Estimates, from a fitted model

Columns: ML-estimated work function [eV]; ML-estimated enthalpy of formation [eV/atom]; ML-estimated bulk modulus B [gigapascals]; ML-estimated thermal conductivity λ [W/(m K)]; ML-estimated volume per atom [Å^3]
TlBi0.72Sb0.28Te2, 4.76, -0.25, 36, 0.79, 33.4
Bi0.95TeI0.05Br, 5.39, -0.43, 22, 0.64, 34.4
Mn(BiS2)2, 4.72, -0.54, 37, 1.03, 24.1
CrSbS4, 4.79, -0.51, 37, 2.43, 20.5
Ga0.6In0.4Se, 4.91, -0.65, 32, 1.68, 25.6
Sr0.3La0.7B6, 2.51, -0.49, 170, 57, 10.29
C2/m Y5O7, 4.14, -3.92, 150, 4.67, 13.82
TlBi0.1Sb0.9Te2, 4.75, -0.23, 33, 0.81, 32.8
Rh0.02Ru0.98, 5.22, 0.00, 320, 99, 13.61
Zr0.96Ta0.04C0.91, 3.86, -1.07, 220, 30.6, 13.26
SrPPt2.3Pd0.7, 3.97, -0.87, 130, 14.1, 18.09
Co4Sn2P3N9, 4.72, -0.26, 150, 8.5, 11.16
SnH5CN2F3, 5.08, -0.94, 15, 1.13, 10.76
EuV6Rh10, 4.37, -0.38, 210, 10.5, 14.51
Nb0.378V0.75Se2, 5.23, -0.90, 56, 2.33, 19.79
Ca0.9Yb0.1B6, 2.96, -0.44, 160, 22.2, 10.19